# Machine-learning estimates for known or invented materials (not first-principles results)

| Crystal | Space group | Case | Method | Remark | Result |
|---|---|---|---|---|---|
| junction between Ge and ZnSe$_{1-x}$Te$_x$ (x = 0.625), strained to InAs$_{0.125}$P$_{0.875}$ (001) | - | - | ML-HSE06 + spin-orbit coupling | this method failed a lab check | hole barrier from the first layer into the second 0.9 eV |
| Mn3C4 | Immm | - | ML-r²SCAN, quasi-harmonic to first order | - | mean linear thermal expansion at 300 K by r2SCAN 8 10⁻⁶/K |
| SrGe/GaAs (100) | - | - | ML-r²SCAN | - | interface energy -0.4 J/m² |
| monolayer GaS on Pb(110) | - | - | ML-r²SCAN+rVV10 | - | unrelaxed work of separation 0.3 J/m² |
| Hf3Re on amorphous HfO2 | - | - | ML-r²SCAN | a learned potential made the glass | unrelaxed work of separation 3.7 J/m² |
| HfSiS/single-layer GaS junction | - | - | ML-r²SCAN+rVV10 with HSE06 band edges | this method failed a lab check | electron barrier 1.2 eV |
| orthorhombic Ba$_2$Sc$_2$Al$_4$Zn$_4$O$_{15}$ | #22 | - | ML-r²SCAN | - | hole mass 3.1 m_e |
| Zn0.3125Mg0.6875S/Si on Si0.3125Ge0.6875(001) | - | - | ML-HSE06 + spin-orbit coupling | this method failed a lab check | hole barrier from the first layer into the second -1.9 eV |
| junction between In$_{0.4375}$Ga$_{0.5625}$As$_{0.0625}$P$_{0.9375}$ and In$_{0.125}$Al$_{0.625}$Ga$_{0.25}$As$_{0.625}$Sb$_{0.375}$, strained to GaP (001) | - | - | ML-HSE06 + spin-orbit coupling | this method failed a lab check | hole barrier from the first layer into the second -0.8 eV |
| Hf3C2N6 | R-3c | (11-23) surface | ML-r²SCAN | - | ionization potential 5.6 eV |
| W$_2$B/CdS (000$\bar{1}$) | - | - | ML-r²SCAN | - | interface energy 1.6 J/m² |
| CsCaHfAlF10 | P-1 | - | ML-HSE | - | estimated band gap 9.3 eV |
| amorphous Si$_{0.61}$Ti$_{0.39}$O$_{0.918}$N$_{0.721}$ | - | - | ML-r²SCAN | a learned potential made the glass | static dielectric constant 12 |
| tetragonal TiNbPdAu | #99 | - | ML-r²SCAN | - | energy of formation -0.4 eV per atom |
| MoSc on amorphous HfSiO4 with 7 O/nm² between them | - | - | ML-r²SCAN | a learned potential made the glass; this method failed a lab check | effective work function 3.7 eV |
| trigonal FeIr$_4$W$_3$ | #147 | - | ML-r²SCAN | - | resistivity at 300 K 39 μΩ cm |